Neural-network predictions for materials that may not exist (not simulated directly):

Formula; Symmetry; Method; Result
ZrHf2NbN4; P2/m; ML-DFT (r2SCAN); interband imaginary permittivity ε″ at 2 eV 5.74
GaAs0.3125Sb0.6875–AlAs0.125Sb0.875 heterointerface grown on AlAs0.8125Sb0.1875(001); -; ML-HSE06 + SOC; estimated Eg(second layer) 0.98 eV
CaMgV6As8; P-3m1; ML-DFT (r2SCAN); elastic stiffness C44 66.1 GPa
Sc6Ga4O15; P-3m1; ML-DFT (r2SCAN); ω_max 816 1/cm